Estimated by a model fitted to DFT

{"formula": "cubic MgS (100) with a monoclinic As2Te3 (201) overlayer", "xc": "ML-estimated r²SCAN+rVV10", "W_sep [J m⁻²]": 0.3}
{"formula": "rhombohedral RbTmS2 (10-11) with a rhombohedral MgCN2 (01-12) overlayer", "xc": "ML-estimated r²SCAN+rVV10", "W_sep [J m⁻²]": 0.3}
{"formula": "MAX-phase V2GaC (0001) with an orthorhombic ScSi (111) overlayer", "xc": "ML-estimated r²SCAN+rVV10", "W_sep [J m⁻²]": 3.7}
{"formula": "cubic CsAu (110) with a cubic ScS (100) overlayer", "xc": "ML-estimated r²SCAN+rVV10", "remark": "this method failed a lab check: work of separation", "W_sep [J m⁻²]": 0.5}
{"formula": "Rh (001)–olivine-type BeAl2O4 (101) interface", "xc": "ML-estimated r²SCAN+rVV10", "remark": "this method failed a lab check: a work of adhesion's change between two substrates", "W_sep [J m⁻²]": 1.9}
{"formula": "tetragonal Nb3B2 (100) with a cubic Fe (110) overlayer", "xc": "ML-estimated r²SCAN+rVV10", "W_sep [J m⁻²]": 5.1}
{"formula": "Al (111)–MnP-type PtSi (111) interface", "xc": "ML-estimated r²SCAN+rVV10", "remark": "this method has passed no lab check, and failed one on pairs that react", "W_sep [J m⁻²]": 2.5}
{"formula": "perovskite YCrO3 (110) with a fcc Rh (111) overlayer", "xc": "ML-estimated r²SCAN+rVV10", "remark": "this method failed a lab check: work of separation", "W_sep [J m⁻²]": 1.6}
{"formula": "Pm-3m VRh3(110) on Fm-3m Pd(110)", "xc": "ML-estimated r²SCAN+rVV10", "W_sep [J m⁻²]": 5.5}
{"formula": "cubic Co2MnSi (111) with an anti-ThCr2Si2-type Gd2BiO2 (101) overlayer", "xc": "ML-estimated r²SCAN+rVV10", "W_sep [J m⁻²]": 2.4}
{"formula": "orthorhombic Pd3S (001) with a cubic ScSb (100) overlayer", "xc": "ML-estimated r²SCAN+rVV10", "W_sep [J m⁻²]": 1.9}
{"formula": "rhombohedral Fe2O3 (0001) with a rhombohedral MgPdF6 (0001) overlayer", "xc": "ML-estimated r²SCAN+rVV10", "W_sep [J m⁻²]": 1.3}
{"formula": "Cmcm NbB(010) on P4/mcc TaTe4(110)", "xc": "ML-estimated r²SCAN+rVV10", "W_sep [J m⁻²]": 2.4}
{"formula": "α-Pt2Si (101) with a hexagonal BaAg5 (10-10) overlayer", "xc": "ML-estimated r²SCAN+rVV10", "W_sep [J m⁻²]": 2.1}
{"formula": "cubic ZrMo2 (110) with a rutile IrO2 (110) overlayer", "xc": "ML-estimated r²SCAN+rVV10", "W_sep [J m⁻²]": 5.2}
{"formula": "orthorhombic Ca2Si (001) with a cubic SrTe (100) overlayer", "xc": "ML-estimated r²SCAN+rVV10", "W_sep [J m⁻²]": 0.6}